ML estimates for real and hypothetical materials:

## Mn2NiSb2O8 (P2_1)
ML-r²SCAN+U and HSE06 results
static k value: 11

## Hg2CdTe3 (Cc), neutral V_Te, Te-rich
ML-r²SCAN+rVV10 results
formation enthalpy: 1.6 eV

## AlP (001)–TaIr interface
ML-r2SCAN results
interfacial energy: 1.1 J/m^2

## Ni4Mo6O15 (Fmm2), (010) surface
ML-r2SCAN results
ionization potential: 5.2 eV